Estimates, from a fitted model

For each compound: ML-estimated thermal conductivity [W/(cm K)]; ML-estimated Debye θ [K]
LiErSe2 is 0.023 250
ZnSe0.9S0.1 is 0.063 280
EuSbP2O7 is 0.020 350
In4PtS7 is 0.024 250
KNdZn4P4 is 0.021 320
Cr1.5CuSn0.5S4 is 0.015 320
Ca3Mo2Se3O18 is 0.021 350
BaMg4F10 is 0.032 460
Sr2Ni7As4 (Pmn21) is 0.17 310
ZrFeP is 0.09 470
SbI2 is 0.0074 120
GaAs0.9Bi0.1 is 0.09 310
Si2Ru is 0.17 600
AgSe2Tl3 is 0.0035 120
MnAl2ZnS6 is 0.020 320
HfTl4O4 is 0.011 150